MnGe13N17P (Pm) / ML-r²SCAN shifted to the HSE06 gap / long-wavelength limit of the optical refractive index n∞ 2.14